Crystal & Method & Remark & Conduction band discontinuity ΔE$_c$ (positive if higher in the second layer) [eV] \\
\hline
Ge$_{0.875}$Sn$_{0.125}$/Hg$_{0.25}$Zn$_{0.4375}$Cd$_{0.3125}$S heterojunction, strained to In$_{0.75}$Ga$_{0.25}$P (110) & ML-HSE06 + spin-orbit coupling & this method failed a lab check & -0.2 \\
Al$_{0.3125}$Ga$_{0.6875}$As/AlAs$_{0.625}$P$_{0.375}$ heterojunction, strained to Si$_{0.75}$Ge$_{0.25}$ (001) & ML-HSE06 + spin-orbit coupling & this method failed a lab check & -0.4 \\
In$_{0.4375}$Ga$_{0.5625}$As/InAs heterojunction, strained to InP (110) & ML-HSE06 + spin-orbit coupling & this method failed a lab check & -0.1 \\
Al0.625Ga0.375As0.3125P0.6875/Al0.9375Ga0.0625As on GaAs(001) & ML-HSE06 + spin-orbit coupling & this method failed a lab check & 0.2 \\